Estimates from a network trained on simulations for known or invented materials (not first-principles results).

Within ML-DFT (r2SCAN), Ca3Mg8In2Sn13Pd5 [P21] is found to have a formation energy of -0.45 eV/atom.